SrRuO₃(100) contact on Ca₃PN(110); ML-r2SCAN+rVV10 with HSE06 band edges (remark: this method failed a lab check); electron barrier 1.67 eV
PaAs₂(001) contact on LuTaO₄(11-1); ML-r2SCAN+rVV10 with HSE06 band edges (remark: this method failed a lab check); electron barrier 1.72 eV
TiAl₃(112) contact on hexagonal GaN(10-10); ML-r2SCAN+rVV10 with HSE06 band edges (remark: this method failed a lab check); electron barrier 0.93 eV
TaB₂(10-11) contact on Si(111); ML-r2SCAN+rVV10 with HSE06 band edges (remark: this method failed a lab check); electron barrier 0.57 eV
PdGe(011) contact on PdS₂(001); ML-r2SCAN+rVV10 with HSE06 band edges (remark: this method failed a lab check); electron barrier 0.26 eV
Fm-3m Au(111) on C2/m Sb2AsS2(20-1); ML-r2SCAN+rVV10 with HSE06 band edges (remark: this method failed a lab check); electron barrier 0.46 eV
Pd(100) contact on CaGa₄O₇(100); ML-r2SCAN+rVV10 with HSE06 band edges (remark: this method failed a lab check); electron barrier 1.93 eV
ScPd₃(100) contact on BaTe₃(100); ML-r2SCAN+rVV10 with HSE06 band edges (remark: this method failed a lab check); electron barrier 0.91 eV
hexagonal C(0001) contact on AlAs(110); ML-r2SCAN+rVV10 with HSE06 band edges (remark: this method failed a lab check); electron barrier 0.83 eV
TbMg(100) contact on InGaAs₂(100) [zincblende (110)]; ML-r2SCAN+rVV10 with HSE06 band edges (remark: this method failed a lab check; 4f levels left out); electron barrier 0.05 eV
CoPt(100) contact on AgScSe₂(10-10); ML-r2SCAN+rVV10 with HSE06 band edges (remark: this method failed a lab check); electron barrier 0.77 eV
Fm-3m Ag(110) on C2/m BiS2(110); ML-r2SCAN+rVV10 with HSE06 band edges (remark: this method failed a lab check); electron barrier 0.37 eV
NiSi₂(110) contact on Si₂CN₄(100); ML-r2SCAN+rVV10 with HSE06 band edges (remark: this method failed a lab check); electron barrier 3.20 eV
NbAs(001) contact on rhombohedral LaAlO₃(01-12); ML-r2SCAN+rVV10 with HSE06 band edges (remark: this method failed a lab check); electron barrier 2.05 eV
CoSi₂(110) contact on ZnF₂(100), coincidence cell 2; ML-r2SCAN+rVV10 with HSE06 band edges (remark: this method failed a lab check); electron barrier 1.47 eV
YB₂(11-20) contact on La₂O₂S(0001), coincidence cell 2; ML-r2SCAN+rVV10 with HSE06 band edges (remark: this method failed a lab check); electron barrier 0.84 eV
ThRh₃(110) contact on MgV₂O₆(001); ML-r2SCAN+rVV10 with HSE06 band edges (remark: this method failed a lab check); electron barrier 0.66 eV
Hf₃Te₂(001) contact on BaS(100); ML-r2SCAN+rVV10 with HSE06 band edges (remark: this method failed a lab check); electron barrier 2.02 eV
IrGe(001) contact on YTaO₄(001); ML-r2SCAN+rVV10 with HSE06 band edges (remark: this method failed a lab check); electron barrier 1.27 eV
Ni₂Si(101) contact on AlN(10-10); ML-r2SCAN+rVV10 with HSE06 band edges (remark: this method failed a lab check); electron barrier 2.94 eV
Pt(100) contact on trigonal GeO₂(10-10); ML-r2SCAN+rVV10 with HSE06 band edges (remark: this method failed a lab check); electron barrier 2.26 eV
Gd₂BiO₂(103) contact on Ca₄As₂O(001); ML-r2SCAN+rVV10 with HSE06 band edges (remark: this method failed a lab check; 4f levels left out); electron barrier 0.90 eV
LaSb(100) contact on HfSe₂(0001); ML-r2SCAN+rVV10 with HSE06 band edges (remark: this method failed a lab check); electron barrier 0.16 eV
CoAl(111) contact on ZnSiN₂(010); ML-r2SCAN+rVV10 with HSE06 band edges (remark: this method failed a lab check); electron barrier 2.32 eV